crystal	method	remark	conduction band offset (In0.5Al0.5As0.9375Sb0.0625 relative to In0.875Al0.125P) [eV]
In0.875Al0.125P/In0.5Al0.5As0.9375Sb0.0625 on In0.8125Al0.1875As(001)	ML-HSE06 + SOC	this method failed a lab check	0.01